a-Si$_{0.48}$Sc$_{0.28}$Y$_{0.24}$O$_{1.421}$N$_{0.212}$ by ML-DFT-r2SCAN (remark: a learned potential made the glass) => energy of formation -3.1 eV/atom
monoclinic NaYSn$_2$Cl$_8$ (P2/m) by ML-r2SCAN+rVV10 => formation enthalpy -1.8 eV/atom